ML estimates for real and hypothetical materials (not calculations)

Formula, Space group, Theory, Heat of formation [eV atom⁻¹]
Ag3Si8C48, Pm, ML-r²SCAN, 0.12
Li3AgS2, Ibam, ML-r²SCAN, -1.16